ML estimates for materials that may not exist (not calculations)

When C12H36AgBiBr12N4 in P-1 is calculated with ML-hybrid DFT (HSE06), the estimated smallest direct gap is 3.37 eV.
When RuCu2Ba2O6 in Cm is calculated with ML-r²SCAN+U, the estimated smallest direct gap is 0.48 eV.